Rough figures, taken from calculations and perturbed at random

With approximate HSE06, we obtain for a complex of a C_O substitution and F replacing an O atom in polar orthorhombic HfO2 a +1/-1 thermodynamic level (from VBM) of 3.02 eV.